# Learned estimates of DFT results for possibly hypothetical materials

ML-r2SCAN gives melt-quenched amorphous Si0.61Al0.29Ta0.1OxNy (N/(N+O) = 0.1) (remark: a learned potential made the glass) a formation energy of -2.7 eV/atom.